Learned estimates of DFT results for possibly hypothetical materials (not first-principles results):

Within ML-r²SCAN, Ir3AuSn (space group P2_13, #198) is found to have an interband imaginary permittivity ε″ at 0.75 eV of 67.

Within ML-r²SCAN, LaSi2Zn (space group R-3m, #166) is found to have an interband imaginary permittivity ε″ at 0.75 eV of 29.9.

Ti2CuAl (space group P4/mmm, #123) was studied in ML-r²SCAN, where its interband imaginary permittivity ε″ at 0.75 eV equals 40.3.

La4IrGa12 (space group Im-3m, #229) was studied in ML-r²SCAN, where its interband imaginary permittivity ε″ at 0.75 eV equals 61.

Within ML-r²SCAN, U2NbNi9As6 (space group P31m, #157) is found to have an interband imaginary permittivity ε″ at 0.75 eV of 43.2.

La2CoRhAl6 (space group P4mm) was studied in ML-r²SCAN, where its interband imaginary permittivity ε″ at 0.75 eV equals 49.1.

Dy2Ti5Fe22Mo3Pd6 (space group Pbam, #55) was studied in ML-r²SCAN, where its interband imaginary permittivity ε″ at 0.75 eV equals 57.

Within ML-r²SCAN, YNbGa6 (space group P4/mmm, #123) is found to have an interband imaginary permittivity ε″ at 0.75 eV of 52.

Ti2Ta2Ir (space group I4/mmm, #139) was studied in ML-r²SCAN, where its interband imaginary permittivity ε″ at 0.75 eV equals 61.

Within ML-r²SCAN, Zn2Au7Al12 (space group P-3, #147) is found to have an interband imaginary permittivity ε″ at 0.75 eV of 63.

ThZnAl (space group P-62m, #189) was studied in ML-r²SCAN, where its interband imaginary permittivity ε″ at 0.75 eV equals 55.

Ca3MgFeCo2Pt11 (space group R-3m, #166) was studied in ML-r²SCAN, where its interband imaginary permittivity ε″ at 0.75 eV equals 58.

Within ML-r²SCAN, LaMgNi2Zn2 (space group P-3m1, #164) is found to have an interband imaginary permittivity ε″ at 0.75 eV of 53.

Within ML-r²SCAN, Y8GaCu3Ir2 (space group Cm, #8) is found to have an interband imaginary permittivity ε″ at 0.75 eV of 48.2.

Within ML-r²SCAN, Y3Hf3TaTiGe4 (space group P-62m) is found to have an interband imaginary permittivity ε″ at 0.75 eV of 28.4.

Ta8Al3Ge2Mo3Pt3 (space group R3m) was studied in ML-r²SCAN, where its interband imaginary permittivity ε″ at 0.75 eV equals 31.9.